| Formula | Space group | Functional | m_pol (holes) [m_e] |
|---|---|---|---|
| AgCNH2Se2 | I-42d | ML-DFT (r2SCAN) | 2.94 |
| SbGaO2Se | I4mm | ML-DFT (r2SCAN) | 1.02 |
| NaBeP | #129 | ML-DFT (r2SCAN) | 0.93 |
| ordered Mg0.5Hg0.5Te | #156 | ML-r2SCAN+rVV10 and r2SCAN | 0.84 |